Surrogate-model predictions

Calculations on TbZn(111)/Th(100) with ML-r2SCAN+rVV10 yield a work of interfacial separation of 2.3 J/m2. With ML-r2SCAN+rVV10, we obtain for Ag(111) on C49-type HfSi2(101) (remark: this method has passed no lab check, and failed one on pairs that react) a work of separation (WoS) of 2 J/m2. Calculations on HfIr3(100)/Cu2CdGeTe4(001) with ML-r2SCAN+rVV10 (remark: this method failed a lab check: work of separation) yield a work of interfacial separation of 2.9 J/m2. With ML-r2SCAN+rVV10, we obtain for Ru5Si3(010)/VN(100) a work of interfacial separation of 2.2 J/m2. With ML-r2SCAN+rVV10, we obtain for Sb(0001)/Ag(100) a work of interfacial separation of 1.1 J/m2. Calculations on ZrSi2(021)/KSmS2(0001) with ML-r2SCAN+rVV10 (remark: this method failed a lab check: work of separation) yield a work of interfacial separation of 0.3 J/m2. With ML-r2SCAN+rVV10, we obtain for Rh(110)/Dy2O2Te(101) (remark: this method failed a lab check: work of separation) a work of interfacial separation of 1.9 J/m2. With ML-r2SCAN+rVV10, we obtain for PrB6(111)/ZrTe2(0001) a work of interfacial separation of 0.5 J/m2. Calculations on NbB(001)/Ta2Ni(110) with ML-r2SCAN+rVV10 yield a work of interfacial separation of 5.6 J/m2. With ML-r2SCAN+rVV10, we obtain for Fm-3m DyH2(110) on P4/mmm TiAl(110) a work of interfacial separation of 1.7 J/m2. Calculations on Mo3Ga(111)/Na(111) with ML-r2SCAN+rVV10 yield a work of interfacial separation of 1.5 J/m2. With ML-r2SCAN+rVV10, we obtain for Pm-3m CoGa(110) on C2/m Pt3Si(10-1) a work of interfacial separation of 3 J/m2. Calculations on Rh2P(111)/InSe(0001) (P6_3/mmc) with ML-r2SCAN+rVV10 (remark: this method failed a lab check: work of separation) yield a work of interfacial separation of 1.1 J/m2. Calculations on Pm-3m AuZn(100) on F-43m BAs(100) with ML-r2SCAN+rVV10 (remark: this method failed a lab check: work of separation) yield a work of interfacial separation of 2 J/m2. Calculations on PbS(110)/RbAu(100) with ML-r2SCAN+rVV10 yield a work of interfacial separation of 0.7 J/m2. With ML-r2SCAN+rVV10, we obtain for Be(0001) on Mo-ended Mo3Si(001) (A15 structure) (remark: this method has passed no lab check, and failed one on pairs that react) a work of separation (WoS) of 3.3 J/m2. With ML-r2SCAN+rVV10, we obtain for Nb5Ge3(110)/HfGe2(010) a work of interfacial separation of 3.4 J/m2. With ML-r2SCAN+rVV10, we obtain for Ti(0001) on rock salt-type ZrC(110) (remark: this method has passed no lab check, and failed one on pairs that react) a work of separation (WoS) of 4.9 J/m2. With ML-r2SCAN+rVV10, we obtain for Cr(110)/CoSi2(110) a work of interfacial separation of 4.1 J/m2. With ML-r2SCAN+rVV10, we obtain for V(110)/Sb(0001) a work of interfacial separation of 2 J/m2. Calculations on InGaAs2(100) [zincblende (110)]/In4Se3(010) with ML-r2SCAN+rVV10 yield a work of interfacial separation of 0.5 J/m2. Calculations on NbP(101)/MgF2(110) with ML-r2SCAN+rVV10 (remark: this method failed a lab check: work of separation) yield a work of interfacial separation of 0.5 J/m2. Calculations on Ti2GaN(0001)/K2MgH4(001) with ML-r2SCAN+rVV10 (remark: this method failed a lab check: work of separation) yield a work of interfacial separation of 0.5 J/m2. With ML-r2SCAN+rVV10, we obtain for CaAg(010)/hexagonal CdS(10-10) (remark: this method failed a lab check: work of separation) a work of interfacial separation of 1.4 J/m2. Calculations on trigonal GeO2(10-11)/IrF3(10-14) with ML-r2SCAN+rVV10 yield a work of interfacial separation of 2.2 J/m2. With ML-r2SCAN+rVV10, we obtain for P63/mmc Ti2GaN(0001) on Fm-3m TiN(100) a work of interfacial separation of 3.1 J/m2. With ML-r2SCAN+rVV10, we obtain for CuPd(110) on SrO-terminated cubic perovskite-type SrTiO3(001) (remark: this method failed a lab check: a work of adhesion's change between two substrates) a work of separation (WoS) of 1 J/m2. Calculations on Ibam Ti6Ge5(010) on Fm-3m RbF(100) with ML-r2SCAN+rVV10 (remark: this method failed a lab check: work of separation) yield a work of interfacial separation of 0.8 J/m2. Calculations on Sc2Si2O7(010)/LiO(10-10) with ML-r2SCAN+rVV10 yield a work of interfacial separation of 1.1 J/m2. Calculations on Ta2AlC(0001)/NaCl(100) with ML-r2SCAN+rVV10 (remark: this method failed a lab check: work of separation) yield a work of interfacial separation of 0.4 J/m2. Calculations on Ti5Si4(001)/Ag2SiO3(001) with ML-r2SCAN+rVV10 (remark: this method failed a lab check: work of separation) yield a work of interfacial separation of 3 J/m2. With ML-r2SCAN+rVV10, we obtain for RuAl(110) on La2SiO5(−101) (X1 oxyorthosilicate structure) (remark: this method failed a lab check: a work of adhesion's change between two substrates) a work of separation (WoS) of 1.2 J/m2.